Estimated by a model fitted to DFT

compound; theory; work of separation [J/m²]
Pt₂Ge(101̄1) covered by β-Co(110); surrogate r²SCAN+rVV10; 3.57